Calculated results with some random noise added

[approximate HSE] HfO₂ (Pca2₁, orthorhombic), N dopant on an O site adjacent to a N dopant on an O site: transition level above valence band (+1/-2) = 2.58 eV